Learned estimates of DFT results for possibly hypothetical materials.

At the ML model of a learned potential level, lanthanum silicon oxynitride glass (La0.63Si0.37O1.123N0.374) shows a mass density ρm of 5.3 g/cm³.
According to ML-r²SCAN+rVV10 with HSE06 band edges, Fm-3m BaO(100) on P212121 BaGeO3(001) has a ΔEv (film relative to the substrate) of 2.3 eV.
According to ML-r²SCAN, quasi-harmonic to first order, Rh4YLaSi4 (space group P4/mmm) has a r²SCAN orientation-averaged coefficient of linear thermal expansion at 300 K of 8 10⁻⁶/K.
According to ML-r²SCAN+U, MnCrO4 (space group P2/c) (remark: without LO-TO splitting) has an ω_max(Γ) of 749 1/cm.
According to ML-DFT (r2SCAN), a neutral O vacancy in Ti2Gd2O7 (space group C2/m) (O-rich conditions) has a ΔEf of 6.3 eV.
According to ML-r²SCAN+rVV10 with HSE06 band edges, a Zn vacancy in Cd2HgZnS4 (space group I-42m) (at the allowed chemical potentials that minimize its formation energy) (remark: further charges may be stable) has a formation energy ΔEf with the Fermi level at the center of the bandgap of 1.9 eV.
According to ML-r²SCAN+U, MnZrB2O6 (space group R-3) has a B0 of 149 GPa.
According to ML-r²SCAN+rVV10 with HSE06 band edges, the interface between Bi(0001) and CaCO3(10−14) has a φBn of 3.7 eV.
According to ML-DFT (r2SCAN), a (010)-oriented surface of Pd3Sr2 (space group Cmce) has an electron work function of 2.5 eV.
At the ML-DFT (r2SCAN) level, In7ScLa24O48 (space group Cm) shows a hole mass of 6 m_e.
At the ML-DFT (r2SCAN) level, LuPt on amorphous HfSiO4 with 4.5 O/nm² between them (remark: a learned potential made the glass) shows a work of separation with slabs frozen at the interface geometry of 2.6 J m⁻².
According to ML-r²SCAN+U, Mg3O2F4 (space group P21/c) (at 300 K) has a kL (no isotope scattering) of 10 W/m·K.
At the ML-DFT (r2SCAN) level, PtPd5IrNi5Ti4 (space group Pbam) shows a plasma frequency of 2.9 eV.
According to ML-r²SCAN+U, a (102)-oriented surface of Ti2MnY2Pd3O13H (space group P-1) (from the bulk band edges) has an ionization potential (IP) of 5.5 eV.
At the ML-DFT (r2SCAN) level, Ta2BMg (space group Cmcm) shows an E_f of -0.3 eV atom⁻¹.
At the ML-r²SCAN with HSE06 band edges level, AuSn on Cd2SeTe(001) (remark: this method failed a lab check) shows a φBn of 0.0 eV.
According to ML-DFT (r2SCAN), glassy Zr0.68B0.2Hf0.12 (remark: a learned potential made the glass) has a material density of 7.2 g/cm³.
At the ML-r²SCAN+rVV10 level, the interface between Co(0001) and Mo2C(110) (remark: this method failed a lab check) shows a work of interfacial separation per unit area of 4.1 J m⁻².
At the ML-DFT (r2SCAN) level, a (11-20)-oriented surface of Zn3MgS4 (space group R3m) shows an ionization potential (IP) of 6.4 eV.
At the ML-DFT (r2SCAN) level, HfNa2Po3 (space group C2/c) shows a predicted energy gap of 0.9 eV.
According to an ML model of a dielectric-dependent hybrid with spin–orbit coupling, the PbSnO3–CaZrO3 heterointerface on SrZr0.25Sn0.75O3(001) (remark: this method failed a lab check) has a ΔEc (second layer relative to the first layer) of 2.1 eV.
According to ML-DFT (r2SCAN), Be3Zn on amorphous ZrO2 (remark: a learned potential made the glass) has a work of separation with slabs frozen at the interface geometry of 3.0 J m⁻².
At the ML-r²SCAN+rVV10 with HSE06 band edges level, Fe on Mg's site in MgZnSe2 (space group I-42d) (remark: further charges may be stable) shows a trap level Et − Ev (0/-) of 3.0 eV.
At the ML-r²SCAN+U level, CsNiP3O9 (space group R3) (at 300 K) shows a kL (no isotope scattering) of 2.2 W/m·K.
At the ML-DFT (r2SCAN) level, Cu3Ti4MgCa4O16 (space group P2) shows a high-frequency relative permittivity of 5.4.
According to ML-DFT (PBEsol), a (10-14)-oriented surface of AlInCa (space group P63/mmc) has an electron work function of 3.6 eV.
At the ML-r²SCAN+rVV10 level, a (100)-oriented surface of C17H12ClN3O5 (space group P-1) (from the bulk band edges) shows an ionization potential (IP) of 5.7 eV.
According to ML-r²SCAN+U, a neutral Sr vacancy in SrP4O9 (space group P2/c) (Sr-rich conditions) has a ΔEf of 11.9 eV.
At the ML-DFT (r2SCAN) level, Bi and Sn on each other's sites in Bi3Sn4 (space group R-3m) (charge: 0) shows a defect formation energy E_form of a closely spaced antisite pair of 0.1 eV.
According to ML-hybrid DFT (HSE06), Na2Co12As3PW4 (space group Amm2) has a predicted energy gap of 0.0 eV.
According to ML-hybrid DFT (HSE06), BiBa12SbSe4I6 (space group C2/m) has a predicted energy gap of 0.0 eV.
According to ML-DFT (r2SCAN), a neutral O vacancy in Cd8SrBa3O12 (space group P-1) (O-rich conditions) has a ΔEf of 3.0 eV.